Estimates for ideal, clean interfaces

- Cmcm BaPd (010) on top of Pnma CaTiO<sub>3</sub> (001): ML-predicted r2SCAN+rVV10 (remark: this method failed a lab check: work of separation) ideal work of separation 0.8 J/m2
- Pmc2<sub>1</sub> ScAlN<sub>2</sub> (100) [wurtzite (11-20)] on top of Fd-3m ZnGa<sub>2</sub>O<sub>4</sub> (111): ML-predicted r2SCAN+rVV10 ideal work of separation 3.17 J/m2
- P6<sub>3</sub>/mmc Sc<sub>2</sub>O<sub>2</sub>S (0001) on top of R3m GeTe (11-20): ML-predicted r2SCAN+rVV10 ideal work of separation 0.32 J/m2
- Fm-3m Cu (111) on top of P-3m1 CaCd<sub>2</sub>Sb<sub>2</sub> (10-11): ML-predicted r2SCAN+rVV10 (remark: this method failed a lab check: work of separation) ideal work of separation 1.48 J/m2
- Pnma Ni<sub>2</sub>Si (001) on top of P6<sub>3</sub>/mmc MoS<sub>2</sub> (0001): ML-predicted r2SCAN+rVV10 (remark: this method failed a lab check: work of separation) ideal work of separation 0.99 J/m2
- Cmcm Hf3AlN(001) on P63/mmc PtSn(10-10): ML-predicted r2SCAN+rVV10 ideal work of separation 2.84 J/m2
- Pbcn W<sub>2</sub>C (010) on top of Pm-3m MgPd (110): ML-predicted r2SCAN+rVV10 ideal work of separation 3.25 J/m2
- Fm-3m KF (100) on top of F-43m BeSe (110): ML-predicted r2SCAN+rVV10 ideal work of separation 0.23 J/m2
- Fd-3m Bi2Ir2O7(110) on P63/mmc Cr2AlC(0001): ML-predicted r2SCAN+rVV10 ideal work of separation 4.18 J/m2
- P4/mmm NbRu (101) on top of Fm-3m KCl (100): ML-predicted r2SCAN+rVV10 (remark: this method failed a lab check: work of separation) ideal work of separation 0.66 J/m2
- Pm-3m Pd<sub>3</sub>Sn (111) on top of Pm-3m ZrIr<sub>3</sub> (111): ML-predicted r2SCAN+rVV10 ideal work of separation 4.21 J/m2
- Pnma SrNbO<sub>3</sub> (100) on top of Pmc2<sub>1</sub> AlInN<sub>2</sub> (100) [wurtzite (11-20)]: ML-predicted r2SCAN+rVV10 (remark: this method failed a lab check: work of separation) ideal work of separation 2.05 J/m2
- Pm-3m HoTl (110) on top of P-31m PbSb<sub>2</sub>O<sub>6</sub> (11-20): ML-predicted r2SCAN+rVV10 (remark: this method failed a lab check: work of separation) ideal work of separation 3.53 J/m2
- Pmn2<sub>1</sub> Cu<sub>2</sub>ZnSiS<sub>4</sub> (010) on top of Fm-3m ZrO<sub>2</sub> (111): ML-predicted r2SCAN+rVV10 ideal work of separation 0.74 J/m2
- Pnma PdGe (011) on top of P4<sub>2</sub>/mnm NiF<sub>2</sub> (101): ML-predicted r2SCAN+rVV10 (remark: this method failed a lab check: work of separation) ideal work of separation 0.62 J/m2
- Pm-3m YAg (110) on top of Pnma Ru<sub>2</sub>Si (010): ML-predicted r2SCAN+rVV10 ideal work of separation 3.36 J/m2